A fitted model's guesses for materials that may not exist (not simulated directly).

[ML-DFT (r2SCAN)] K5W4SbO16 (P-1), neutral O-site vacancy (V_O), O-rich growth conditions: defect formation energy = 4.6 eV